Calculated results with some random noise added

Q: What does approximate HSE06 give for the Al-Si pair (AlHf–SiHf) in ordered Hf0.5Zr0.5O2 (Pc, No. 7) (long-range-ordered alloy) (remark: some electrons of Al_Hf–Si_Hf(-3) may be the host's own; some electrons of Si_Hf(-2) may be the host's own)?
A: The pair binding energy for Al_Hf^{1-} + Si_Hf^{2-} → (Al_Hf-Si_Hf)^{3-} (energy released on pairing) is 0.44 eV.

Task: estimate the approximate HSE06 result for the Zr-Zr pair (ZrIn–ZrIn) in bixbyite indium(III) oxide.
Answer: pair binding energy for EF at midgap (energy released on pairing) -0.05 eV

Task: estimate the approximate HSE06 result for the C-La pair (CO–LaAl) in corundum (aluminum oxide) (remark: C_O–La_Al(-2) has rearranged away from the named sites).
Answer: pair binding energy for C_O^{2-} + La_Al^{0} → (C_O-La_Al)^{2-} (energy released on pairing) -0.29 eV

Q: What does approximate HSE06 give for the S-vacancy pair (SAs–VGa) in CuAu-I ordered In0.5Ga0.5As (long-range-ordered alloy) (remark: S_As–v_Ga(0) may not be converged; v_Ga can rearrange into a lower defect)?
A: The pair binding energy for EF at the VBM (energy released on pairing) is 0.99 eV.

Task: estimate the approximate HSE06 result for the P-H pair (P_Ge–H_i) in germanium.
Answer: pair binding energy for neutral pair from neutral constituents (energy released on pairing) 0.69 eV

Task: estimate the approximate HSE06 result for the S-vacancy pair (SP–VIn) in indium phosphide (remark: S_P–v_In can rearrange into a lower defect; v_In(0) can rearrange into a lower defect; the host may rearrange around v_In(0); v_In can rearrange into a lower defect).
Answer: pair binding energy for neutral pair from neutral constituents (energy released on pairing) 1.9 eV

Q: What does approximate HSE06 give for the P-vacancy pair (PTe–VTe) in cadmium telluride?
A: The pair binding energy for neutral pair from neutral constituents (energy released on pairing) is 1.68 eV.

Task: estimate the approximate HSE06 result for the Ga-Y pair (GaAl–YAl) in aluminum nitride.
Answer: pair binding energy for Ga_Al^{0} + Y_Al^{0} → (Ga_Al-Y_Al)^{0} (energy released on pairing) 0.47 eV

Q: What does approximate HSE06 give for the vacancy-H pair (V_O–H_i) in monoclinic zirconium dioxide (P21/c, No. 14)?
A: The pair binding energy for V_O^{0} + H_i^{1-} → (V_O-H_i)^{1-} (energy released on pairing) is 0.71 eV.

Q: What does approximate HSE06 give for Ge on Si's site next to interstitial Ni in diamond cubic Si (Fd-3m) (remark: Ge_Si–Ni_i(+1) is lower with its parts further apart)?
A: The pair binding energy for Ge_Si^{0} + Ni_i^{0} + h⁺ → (Ge_Si-Ni_i)^{1+} (energy released on pairing) is -0.26 eV.

Q: What does approximate HSE06 give for Sn on Hf's site next to a vacancy of Hf in monoclinic HfO2 (P21/c) (remark: the host may rearrange around Sn_Hf–v_Hf(-1); Sn_Hf–v_Hf can rearrange into a lower defect; the host may rearrange around v_Hf(-1))?
A: The pair binding energy for Sn_Hf^{0} + V_Hf^{1-} → (Sn_Hf-V_Hf)^{1-} (energy released on pairing) is 0.69 eV.

Q: What does approximate HSE06 give for the N-vacancy pair (NO–VO) in zircon-type hafnium silicate?
A: The pair binding energy for neutral pair from neutral constituents (energy released on pairing) is 1.47 eV.

Task: estimate the approximate HSE06 result for Si on Ge's site next to a vacancy of O in alpha-quartz GeO2 (P3121) (remark: Si_Ge–v_O(+2) may not be converged).
Answer: pair binding energy for Si_Ge^{0} + V_O^{2+} → (Si_Ge-V_O)^{2+} (energy released on pairing) 0.08 eV

Task: estimate the approximate HSE06 result for the F-In pair (FO–InZn) in zinc oxide.
Answer: pair binding energy for F_O^{1+} + In_Zn^{1+} → (F_O-In_Zn)^{2+} (energy released on pairing) -0.81 eV

Task: estimate the approximate HSE06 result for the N-N pair (NO–NO) in monoclinic gallium(III) oxide.
Answer: pair binding energy for N_O^{1+} + N_O^{1+} → (N_O-N_O)^{2+} (energy released on pairing) 2.56 eV

Task: estimate the approximate HSE06 result for the Ca-S pair (CaGa–SN) in gallium nitride.
Answer: pair binding energy for EF at the CBM (energy released on pairing) 0.37 eV